# Surrogate-model predictions for possibly hypothetical materials

crystal; space group; theory; stiffness coefficient c66 [GPa]
orthorhombic Y2RuRh; Amm2; ML-r2SCAN meta-GGA; 37.7